{"compound": "TiAl2In21Cu14", "space_group": "P4/mmm", "method": "ML-DFT (r2SCAN)", "largest local spin moment inside an integration sphere [μ_B]": 0.93}
{"compound": "Na3Cr3SnS8", "space_group": "R-3m", "method": "ML-DFT (r2SCAN)", "largest local spin moment inside an integration sphere [μ_B]": 2.82}
{"compound": "Zn2MnSbO6", "space_group": "P21/m", "method": "ML-r2SCAN+U", "largest local spin moment inside an integration sphere [μ_B]": 3.38}
{"compound": "Ce2PdTi6", "space_group": "C2/m", "method": "ML-DFT (r2SCAN)", "largest local spin moment inside an integration sphere [μ_B]": 0.67}
{"compound": "C3H3MnRbO6", "space_group": "P213", "method": "ML-r2SCAN+U+rVV10", "largest local spin moment inside an integration sphere [μ_B]": 4.30}
{"compound": "MoRuP", "space_group": "Pnma", "method": "ML-DFT (r2SCAN)", "largest local spin moment inside an integration sphere [μ_B]": 0.54}
{"compound": "Y2TaCrC3", "space_group": "Cm", "method": "ML-DFT (r2SCAN)", "largest local spin moment inside an integration sphere [μ_B]": 1.24}
{"compound": "Zn2Co6Ni3Hg2S16", "space_group": "C2/m", "method": "ML-DFT (r2SCAN)", "largest local spin moment inside an integration sphere [μ_B]": 1.20}